Surrogate-model predictions

compound, symmetry, system, theory, result
o-HfO2, Pca21, substitutional W on the Hf sublattice paired with a Be atom at an interstitial site, ML-predicted HSE06, binding energy associated with W_Hf(+2) + Be_i(+2) → W_Hf–Be_i(+4) -0.29 eV
monoclinic ZrO2, P21/c, substitutional Sb on the Zr site and an extra C atom between lattice sites on neighbouring sites, ML-predicted HSE06, binding energy (attraction positive) for Sb_Zr(+1) + C_i(+4) → Sb_Zr–C_i(+5) -0.59 eV
α-quartz GeO2, P3121, F on O's site next to Mo on Ge's site, ML-HSE06, binding energy (positive if they attract) (Fermi level at the conduction band's bottom) 0.93 eV
wurtzite GaN, -, N_i interstitial paired with a Ni_i interstitial, estimated HSE06, binding energy for E_F pinned at mid-gap 0.62 eV
4H-SiC, -, Ba_C-Fe_i complex, ML-estimated HSE06, binding energy associated with Ba_C(+2) + Fe_i(+1) → Ba_C–Fe_i(+3) 0 eV
germanium, -, Cl on Ge's site next to Cl on Ge's site, ML-estimated HSE06, Fermi-level-dependent binding energy at the valence band's top 1.73 eV
wurtzite AlN, -, N on the Al site beside Mo on the Al site, ML-estimated HSE06, binding energy (positive if they attract) (between neutral defects) 2.19 eV
diamond cubic Si, -, Ge-on-Si substitution and Cl substituting for Si side by side, ML-predicted HSE06, charge-neutral pair binding energy 0.28 eV
sapphire (Al2O3), -, nearest-neighbour pair of S at a site normally held by O and Be on the Al sublattice, ML-estimated HSE06, binding energy associated with Be_Al(-1) + S_O(+2) → Be_Al–S_O(+1) 2.14 eV
diamond, -, substitutional S on the C sublattice paired with Ti replacing a C atom, estimated HSE06, fixed-charge binding energy (q = -1) 1.94 eV
BN, F-43m, Mg on B's site next to a vacancy of N, ML-estimated HSE06, pair binding energy for a Fermi level at the valence band's top 3.73 eV
hexagonal La2O3, -, first-neighbour pair formed by the F interstitial and the Be-on-La substitution, estimated HSE06, binding energy (positive if they attract) (between neutral defects) 1.1 eV